{"formula": "AlMnBa2N3", "sg": "Cmce", "xc": "ML-r²SCAN", "hole eff. mass [m_e]": 2.72}
{"formula": "CsAl6Ge3Rh5Se11", "sg": "P-1", "xc": "ML-r2SCAN+rVV10", "estimated energy gap [eV]": 0.54}